ML-r²SCAN predicts that Pt7AlSn2 in I4/mmm has a plasma frequency ω_p of 4.26 eV.